crystal; symmetry; case; functional; remark; result
monoclinic TlSrKP4O12; P21, monoclinic; -; ML-r²SCAN; without LO-TO splitting; ω_max(Γ) 1292 cm^-1
trigonal Bi4Te5; P-3m1, trigonal; -; ML-HSE; -; estimated energy band gap 0.1 eV
Pnma YScO3(100) on Pnma CaSnO3(001); -; -; ML-r2SCAN+rVV10; this method failed a lab check; work of separation 3.2 J/m2
tetragonal WTi4N5; I4/m, tetragonal; -; ML-r²SCAN; -; electron-phonon resistivity at 300 K 34 μΩ cm
Y3LuAl2Ga6Pt27; P-1; -; ML-r²SCAN; -; Drude plasma energy ħΩ_p 2.7 eV
Ru(10-11)/Y2Si2O7(110) interface; -; -; ML-r2SCAN+rVV10 with HSE06 band edges; this method failed a lab check; n-SBH 2.4 eV
Pm-3m ScPt(110) on F-43m BN(111)B; -; -; ML-r2SCAN+rVV10; this method failed a lab check; work of separation 3.0 J/m2
single-layer arsenene on a CuZn(110) electrode; -; -; ML-r2SCAN+rVV10 with HSE06 band edges; this method failed a lab check; n-SBH 0.6 eV
rhombohedral MnY3Ca3S8; R-3m, rhombohedral; -; ML-r²SCAN; -; K_0 66 GPa
single-layer PdSe2 on a Td-WTe2 electrode; -; -; ML-r2SCAN+rVV10; -; unrelaxed interfacial cleavage energy 0.3 J/m2
ZrV3O9; P21; (001) surface, from the bulk band edges; ML-HSE; -; ionization energy 8.2 eV
FeMnO3; R-3; (0001) surface, from the bulk band edges; ML-r2SCAN+U; -; ionization energy 4.6 eV
triclinic W2Gd2O9; P-1, triclinic; -; ML-r²SCAN; without LO-TO splitting; ω_max(Γ) 919 cm^-1
orthorhombic Ni4FeMnAs2N2; F222, orthorhombic; -; ML-HSE; -; estimated energy band gap 0.0 eV
amorphous Hf-Se-Si-Bi (33 at.% Se, 21 at.% Si and 5 at.% Bi, balance Hf); -; -; ML-r2SCAN+rVV10; a learned potential made the glass; formation energy per atom (E_form) -0.9 eV atom⁻¹
Zn; Im-3m; dilute Mo solute; ML-r²SCAN; -; solution energy E_sol (elemental solute reference) 1.2 eV